Estimates, from a fitted model

Columns: ML-estimated bandgap [eV]; ML-estimated hardness H [GPa]; ML-estimated Debye temperature [K]; ML-estimated shear modulus [GPa]
CdSi: 0.70, 2.72, 266, 27.3
Bi2Ta2CaS9: 1.38, 2.18, 232, 25.6
Cu0.92Zn0.08O: 1.60, 5.1, 342, 33.9
FeOS: 1.45, 7.5, 524, 77
Tb0.5Sm0.5I3: 2.87, 0.81, 125, 9.1
Eu3Zr3Ta2Se14: 0.86, 2.18, 191, 21.4
SrSiGe2O7: 5.56, 7.9, 489, 53
SrPd0.08Hg0.92SnS4 [Ama2]: 2.51, 1.78, 211, 18.5
Rb2HgSe2(H2O)2: 2.33, 0.93, 159, 8.4
SmCu3LiTe4: 0.88, 2.14, 203, 19.5
TlPrS3: 1.85, 1.64, 214, 22.3
CuIn2.92Ga0.08Te5: 0.90, 1.63, 179, 16.6
Ba2TaGdO6: 4.61, 6.6, 388, 72
CoIO: 2.17, 4.07, 198, 19.1
Fe3Nb2La4RbO16: 2.20, 7.2, 411, 54
KVNa2S4: 2.19, 1.25, 230, 8.7